| crystal | space group | method | remark | result |
|---|---|---|---|---|
| Ni$_{2}$ZrO$_{4}$ | Fd-3m, No. 227 | ML-r2SCAN+U | - | average linear thermal expansion coefficient at 300 K 5.4 ppm/°C |
| ZnAl$_{2}$O$_{4}$ (001)/CoAl (110) interface | - | ML-r2SCAN+rVV10 | this method failed a lab check | reversible work per unit area to separate the interface into two free surfaces 0.99 J/m² |